At the ML-r2SCAN and r2SCAN+rVV10 level, Ga₂PtSe₄Cl₈O₈ (P1̄) shows an ε_s of 6.33.
According to ML-r²SCAN, CaGd₈Mg₃O₁₆ (Fd3̄m) has an ε_s of 14.6.
At the ML-r²SCAN level, CuCd₂InS₄ (I4̄2m) shows an ε_s of 10.2.
According to ML-r2SCAN and r2SCAN+rVV10, Li₂AcBS₄ (I4̄2m) has an ε_s of 12.3.
At the ML-r²SCAN level, BaCaAl4Se8 (Imm2) shows an ε_s of 12.0.
According to ML-r²SCAN, YNb3Se6 (P6322) has an ε_s of 16.2.
According to ML-r2SCAN and r2SCAN+rVV10, MgZn2Cd2Te5 (I-4m2) has an ε_s of 9.8.
According to ML-r²SCAN, Mg₂ZnAs₂ (P2₁/m) has an ε_s of 24.9.
According to ML-r2SCAN+U and HSE06, FeSc₃O₆ (Pna2₁) has an ε_s of 18.1.
According to ML-r2SCAN and r2SCAN+rVV10, Mg₂InGa₅Se₆S₄ (I4̄2m) has an ε_s of 10.5.
According to ML-r²SCAN, Sc₂Ge₂O₇ (C2/c) has an ε_s of 11.0.
According to ML-r²SCAN, BaB₅O₇F₃ (Cmc2₁) has an ε_s of 5.03.